Ca7Gd3Mn2Al3O22 (P21/m) was studied in ML-r²SCAN+U, where its average volume per atom equals 11.4 A^3/atom.